Surrogate-model predictions

ML-predicted hybrid DFT (HSE06) gives a S–Si defect pair (S_N–Si_N) in wurtzite GaN [P6_3mc] a binding energy (positive if they attract) (S_N(+1) + Si_N(-1) → S_N–Si_N(0)) of 0.41 eV.